Estimates, from a fitted model

Columns: ML-estimated bandgap [electron volts]; ML-estimated formation enthalpy per atom [eV/atom]
IrK₂O₃ is 0.36 -1.37
Lu0.995La0.005VO4 is 3.8 -3.15
PbSe₂Zn is 1.4 -0.61
Cd0.03In0.97Te0.01As0.99 is 0.50 -0.28
WSe₁.₆₇Te₀.₃₃ is 1.5 -0.54
LiNb₀.₄Ta₀.₆O₃ is 4.1 -2.89
FeKS₆Te₂ is 1.5 -0.41
Cl₆NaSbTl₂ is 2.8 -1.23
Ba3Sr2Al3B4H31 is 4.4 -0.40
Ba₂ClN is 2.0 -1.63
ErGaO₈V₂ is 3.2 -2.74
Na3TaTeSe2O11 is 4.0 -1.80
Ba₀.₄Sr₁.₆TiO₄ is 3.8 -3.38
O₆PRb is 5.4 -1.29
TbF2.4I0.6 is 4.9 -3.78
Cu₀.₀₃₀₅Au₀.₀₁₉₅As₁.₉Te₂.₉ is 0.67 -0.04
CsCdVO4 [Pnma] is 3.3 -2.17
Ag₂K₂O₄Ti is 2.9 -1.76
CaGe₂Li₄Se₁₀Sr₃ is 2.4 -1.45
BaMg₁.₉₂Be₀.₀₈N₂ is 2.3 -0.87
DySTe is 1.1 -1.70
Mg3P1.99Te0.01 [P-3m1] is 1.8 -0.84
Al₀.₅₈Ga₀.₄₂P is 2.4 -0.68
ZnLa2S1.78Se2.22 is 2.3 -1.97